TiRhSn (No. 189), (11-21) surface plane / ML-r2SCAN / WF 4.4 eV
Ca$_5$Zr$_5$Ga$_6$ (No. 38), (131) surface plane / ML-r2SCAN / surface formation energy 1.1 J/m2
Y$_2$MgIn$_2$Ga$_2$S$_{10}$ (No. 14) / ML-HSE06 / static dielectric constant 14
amorphous Hf$_{21.3}$Si$_{6.9}$Sc$_{4.5}$B$_{1.7}$O$_{65.6}$ / ML-r2SCAN with HSE06's shift (remark: a learned potential made the glass; this method failed a lab check) / predicted Tauc-plot optical bandgap 5.7 eV